# Predictions of a model fitted to DFT for real and hypothetical materials

With ML-r²SCAN+rVV10 with HSE06 band edges, we obtain for the TmAu (110)/cubic Y2S3 (110) interface (remark: this method failed a lab check; 4f levels left out) an electron injection barrier of 0.3 eV.
With ML-r²SCAN+rVV10 with HSE06 band edges, we obtain for Fm-3m Pb(100) on F-43m ZnS(110) (remark: this method failed a lab check) an electron injection barrier of 1.4 eV.
With ML-r²SCAN+rVV10 with HSE06 band edges, we obtain for the NiSi2 (111)/GeAsSe (001) interface, lattice match 2 (remark: this method failed a lab check) an electron injection barrier of 0.7 eV.
With ML-r²SCAN+rVV10 with HSE06 band edges, we obtain for the Ag (111)/AlP (110) interface (remark: this method failed a lab check) an electron injection barrier of 0.8 eV.
Calculations on the PrMg2 (110)/LaYO3 (110) interface with ML-r²SCAN+rVV10 with HSE06 band edges (remark: this method failed a lab check; 4f levels left out) yield an electron injection barrier of 2.1 eV.
With ML-r²SCAN+rVV10 with HSE06 band edges, we obtain for C2/m Pt3Si(10-1) on Pnma GeSe(001) (remark: this method failed a lab check) an electron injection barrier of 0.9 eV.
With ML-r²SCAN+rVV10 with HSE06 band edges, we obtain for the TiSi2 (010) [Fddd]/Na2SeO4 (111) [Fddd] interface (remark: this method failed a lab check) an electron injection barrier of 0.6 eV.
Calculations on the Ni (111)/Pb2ZrTiO6 (110) [perovskite (100)] interface with ML-r²SCAN+rVV10 with HSE06 band edges (remark: this method failed a lab check) yield an electron injection barrier of 1.1 eV.
With ML-r²SCAN+rVV10 with HSE06 band edges, we obtain for the TbZn (110)/PdS (110) interface (remark: this method failed a lab check; 4f levels left out) an electron injection barrier of -0.2 eV.
Calculations on the TiB2 (10-11)/TiCoSb (110) interface with ML-r²SCAN+rVV10 with HSE06 band edges (remark: this method failed a lab check) yield an electron injection barrier of 0.5 eV.
Calculations on the HoAs (100)/BiGaO3 (001) interface with ML-r²SCAN+rVV10 with HSE06 band edges (remark: this method failed a lab check; 4f levels left out) yield an electron injection barrier of 0.3 eV.
With ML-r²SCAN+rVV10 with HSE06 band edges, we obtain for the Cu (100)/SrZnF4 (112) interface (remark: this method failed a lab check) an electron injection barrier of 2.2 eV.
With ML-r²SCAN+rVV10 with HSE06 band edges, we obtain for the ScAl3 (110)/cubic HfO2 (111) interface (remark: this method failed a lab check) an electron injection barrier of 1.2 eV.
Calculations on I4/m Nb5Te4(100) on P-3m1 SrMg2Sb2(0001) with ML-r²SCAN+rVV10 with HSE06 band edges (remark: this method failed a lab check) yield an electron injection barrier of 1.1 eV.
With ML-r²SCAN+rVV10 with HSE06 band edges, we obtain for the Nb4AlC3 (0001)/Sr4P2O (101) interface (remark: this method failed a lab check) an electron injection barrier of 0.1 eV.
Calculations on Pmn21 WTe2(001) on R3m GeTe(11-20) with ML-r²SCAN+rVV10 with HSE06 band edges (remark: this method failed a lab check) yield an electron injection barrier of 0.6 eV.
Calculations on the TaNi3 (010)/BaF2 (111) interface with ML-r²SCAN+rVV10 with HSE06 band edges (remark: this method failed a lab check) yield an electron injection barrier of 2.3 eV.
Calculations on the Nb3Ge (100)/Si3Ge (210) [diamond structure (310)] interface with ML-r²SCAN+rVV10 with HSE06 band edges (remark: this method failed a lab check) yield an electron injection barrier of 0.4 eV.
Calculations on the HfN (100)/PtS (101) interface with ML-r²SCAN+rVV10 with HSE06 band edges (remark: this method failed a lab check) yield an electron injection barrier of 0.8 eV.
Calculations on the ZrMo2 (110)/CdTe (110) interface with ML-r²SCAN+rVV10 with HSE06 band edges (remark: this method failed a lab check) yield an electron injection barrier of 0.0 eV.
Calculations on the Ti (10-10)/Mg2Si (111) interface with ML-r²SCAN+rVV10 with HSE06 band edges (remark: this method failed a lab check) yield an electron injection barrier of 0.0 eV.
Calculations on the MgPd (110)/Bi2MoO6 (100) interface with ML-r²SCAN+rVV10 with HSE06 band edges (remark: this method failed a lab check) yield an electron injection barrier of 0.1 eV.
Calculations on the Ag (111)/Ga2AsP (100) [zincblende (110)] interface with ML-r²SCAN+rVV10 with HSE06 band edges (remark: this method failed a lab check) yield an electron injection barrier of 1.1 eV.
Calculations on the PdSi (111)/AlN (0001)B interface, lattice match 2 with ML-r²SCAN+rVV10 with HSE06 band edges (remark: this method failed a lab check) yield an electron injection barrier of 2.5 eV.
Calculations on the AuSn (0001)/Ge4As2Te7 (0001) interface with ML-r²SCAN+rVV10 with HSE06 band edges (remark: this method failed a lab check) yield an electron injection barrier of 0.1 eV.
With ML-r²SCAN+rVV10 with HSE06 band edges, we obtain for the W5Si3 (101)/WS2 (0001) interface (remark: this method failed a lab check) an electron injection barrier of 0.6 eV.
Calculations on the HfTe2 (0001)/CaO (100) interface with ML-r²SCAN+rVV10 with HSE06 band edges (remark: this method failed a lab check) yield an electron injection barrier of 4.4 eV.
With ML-r²SCAN+rVV10 with HSE06 band edges, we obtain for the MoC (11-20)/monoclinic ZrO2 (11-1) interface (remark: this method failed a lab check) an electron injection barrier of 1.5 eV.
With ML-r²SCAN+rVV10 with HSE06 band edges, we obtain for P-3m1 PdTe2(0001) on Pa-3 ZnSe2(100) (remark: this method failed a lab check) an electron injection barrier of 1.2 eV.
Calculations on the Hf5Te4 (110)/KO (111) interface with ML-r²SCAN+rVV10 with HSE06 band edges (remark: this method failed a lab check) yield an electron injection barrier of 2.8 eV.
With ML-r²SCAN+rVV10 with HSE06 band edges, we obtain for Pm-3m MgAg(110) on Pnma YF3(010) (remark: this method failed a lab check) an electron injection barrier of 2.8 eV.
Calculations on P63/mmc CoS(10-11) on P-6m2 InSe(0001) with ML-r²SCAN+rVV10 with HSE06 band edges (remark: this method failed a lab check) yield an electron injection barrier of 0.0 eV.